Estimates for ideal, clean interfaces

compound; method; remark; work of separation [J/m²]
R-3m PdCoO2(01-15) on R-3m PtCoO2(0001); estimated r²SCAN+rVV10; -; 3.74
NiSb (10-11) [P6_3/mmc] grown on Mo3B2 (100) [P4/mbm]; estimated r²SCAN+rVV10; -; 4.05
Ti (0001) [P6_3/mmc] grown on Rh (111) [Fm-3m]; estimated r²SCAN+rVV10; -; 6.28
CuCrO2 (1-102) [R-3m] grown on ZnRh2O4 (110) [Fd-3m]; estimated r²SCAN+rVV10; -; 1.63
WSi-terminated W5Si3-type W5Si3 (110)/Ag (001) interface; estimated r²SCAN+rVV10; this method has passed no lab check, and failed one on pairs that react; 2.77
InGaSb2 (100) [P-4m2] [zincblende (110)] grown on ZnGeAs2 (110) [I-42d]; estimated r²SCAN+rVV10; -; 0.81
NbTe2 (20-1) [C2/m] grown on TiRe (110) [Pm-3m]; estimated r²SCAN+rVV10; -; 2.16
TaGe2 (10-11) [P6_222] grown on Ir3Si (110) [I4/mcm]; estimated r²SCAN+rVV10; -; 4.54